Properties predicted by machine learning for materials that may not exist (not simulated directly)

orthorhombic Hf$_{9}$Sc$_{2}$GaPb$_{3}$O$_{2}$ (Immm) was studied in ML-r2SCAN, where its solar absorptivity of the opaque material equals 46 %. Within ML-r2SCAN, Ca3Ga4Ni3Au5 (P4/mmm) is found to have a solar absorptivity of the opaque material of 32 %. Within ML-r2SCAN, tetragonal CaZrMg$_{6}$ (P4/mmm) is found to have a solar absorptivity of the opaque material of 39 %. Within ML-r2SCAN, tetragonal Ca$_{2}$Pt$_{4}$Zn$_{3}$Ga (P-4m2) is found to have a solar absorptivity of the opaque material of 34 %. Within ML-r2SCAN, cubic PuFe (Pm-3m) is found to have a solar absorptivity of the opaque material of 38 %. tetragonal Rb$_{2}$CrCl$_{4}$ (I4/mmm) was studied in ML-r²SCAN+U+rVV10, where its solar absorptivity of the opaque material equals 82 %. Within ML-r2SCAN, hexagonal La$_{3}$Pd$_{2}$PtSc$_{3}$ (P-62m) is found to have a solar absorptivity of the opaque material of 41 %. Within ML-r2SCAN, tetragonal SrRh$_{4}$Sn$_{6}$ (I-42m) is found to have a solar absorptivity of the opaque material of 51 %. Within ML-r2SCAN, tetragonal MnSnBi$_{2}$Pd$_{2}$Au$_{18}$ (P4/mmm) is found to have a solar absorptivity of the opaque material of 30 %. Within ML-r2SCAN, tetragonal MgCu$_{2}$As$_{2}$ (I4/mmm) is found to have a solar absorptivity of the opaque material of 41 %. orthorhombic Mg$_{3}$Sn$_{8}$Zn$_{3}$ (Immm) was studied in ML-r2SCAN, where its solar absorptivity of the opaque material equals 21 %. Within ML-r2SCAN, CaAg6Au6 (Immm) is found to have a solar absorptivity of the opaque material of 22 %. ZnCuAu4Al2 (R-3m) was studied in ML-r2SCAN, where its solar absorptivity of the opaque material equals 23 %. Within ML-r2SCAN, monoclinic ZnNiIrPd (C2) is found to have a solar absorptivity of the opaque material of 33 %. Within ML-r²SCAN+rVV10, monoclinic La$_{4}$GeClSe$_{2}$ (P2/m) is found to have a solar absorptivity of the opaque material of 62 %. cubic Rh$_{2}$TiLa (Fm-3m) was studied in ML-r2SCAN, where its solar absorptivity of the opaque material equals 44 %. tetragonal Bi$_{2}$Rh$_{4}$CuGa$_{3}$ (P-4m2) was studied in ML-r2SCAN, where its solar absorptivity of the opaque material equals 40 %. Within ML-r2SCAN, cubic MgVRuCo (F-43m) is found to have a solar absorptivity of the opaque material of 37 %. Within ML-r2SCAN, rhombohedral ZrSc$_{4}$NbPt$_{6}$ (R3m) is found to have a solar absorptivity of the opaque material of 40 %. ErScIn (P63/mmc) was studied in ML-r2SCAN, where its solar absorptivity of the opaque material equals 48 %. Sc3Pt2CuIn3 (P-62m) was studied in ML-r2SCAN, where its solar absorptivity of the opaque material equals 42 %. Within ML-r2SCAN, V3Co3Ni3AgAu2 (Pmmm) is found to have a solar absorptivity of the opaque material of 34 %. Nb3GeV (Cmcm) was studied in ML-r2SCAN, where its solar absorptivity of the opaque material equals 39 %. HfAuZn (P-6m2) was studied in ML-r2SCAN, where its solar absorptivity of the opaque material equals 41 %.